Estimated by a model fitted to DFT

When interstitial Fe next to interstitial H in zinc-blende GaAs (F-43m) is calculated with ML-predicted HSE06, the neutral binding energy is 1.34 eV. When Li on Hf's site next to interstitial Na in m-HfO2 is calculated with ML-HSE06, the binding energy (positive if they attract) (Li_Hf(0) + Na_i(+1) → Li_Hf–Na_i(+1)) is 1 eV. We ran ML-HSE06 on the nearest-neighbour pair of Li substituting for Zn and Be at a site normally held by In in crystalline InGaZnO4, with Ga and Zn ordered in rows and found that its complex binding energy for total charge -1 is 0.25 eV. We ran ML-HSE06 on a nearest-neighbor pair of F at an O site and a Cu_Ti substitution in tetragonal SrTiO3 (I4/mcm) and found that its defect-pair binding energy for Cu_Ti(-2) + F_O(+1) → Cu_Ti–F_O(-1) is 0.33 eV.